Estimated by a model fitted to DFT

Fd-3m ZrW2(110) on Pm-3n Nb3Pt(110)
functional: surrogate r²SCAN+rVV10
ideal work of separation: 6.3 J/m2

P(010) (Cmce) grown on AlGaAs2(100) (P-4m2) [zincblende (110)]
functional: surrogate r²SCAN+rVV10
ideal work of separation: 0.2 J/m2